Wherever a method is named below, the value is a machine-learned estimate of what it would give, not a calculation or measurement. Some random noise has been added.

Going by ML-predicted r2SCAN, the segregation energy per dopant atom for the C interstitial at the boundary between Si(111) and a film of ZrMo2 (relaxed from COD 1522745) (remark: an idealized interface) should be -3.2 eV.
We consider the In-on-Si substitution at the interface of Sb (arsenic type) on SiGe(110) (remark: an idealized interface), for which the ML-predicted r2SCAN bulk-to-interface transfer energy (dopant energy at the best interface site minus that in the semiconductor) is -0.9 eV.
Checked the ML-predicted r2SCAN segregation energy (final minus initial energy as the dopant leaves the semiconductor interior for the best interface site) for an extra Cu atom between lattice sites at the interface of Ge(001) with an overlayer of amorphous PrYO3 (remark: an idealized interface; a learned potential made the glass) and got about -1.2 eV.
With the ML-predicted r2SCAN functional, the dopant segregation energy (positive if the dopant prefers the semiconductor interior to every interface site) for a substitutional B atom at an interface site in the Ir2Si/Si(110) stack (remark: an idealized interface) works out to 0.1 eV.
The ML-predicted r2SCAN segregation energy (best interface site versus semiconductor bulk, negative values favour pile-up) for Mg on the Si sublattice sitting between the Ni3Ge film and the Si(111) surface (remark: an idealized interface) is -3.0 eV.
The dopant segregation energy (best interface site relative to the semiconductor interior, negative if the interface is preferred) that ML-predicted r2SCAN assigns to the P-on-Si substitution at the TiAl2/Si(110) interface (remark: an idealized interface) is about -1.01 eV.
